ML estimates (not simulated directly)

At the ML-r2SCAN+rVV10 level, P6/mmm TaB2(0001) on Pnma Sr2Sn(001) (remark: this method failed a lab check) shows a work of separation of 2.1 J/m².
At the ML-r2SCAN+rVV10 with HSE06 band edges level, P21/c MoO2(010) on R-3m Bi2Te2S(0001) (remark: this method failed a lab check) shows an electron barrier of 0.2 eV.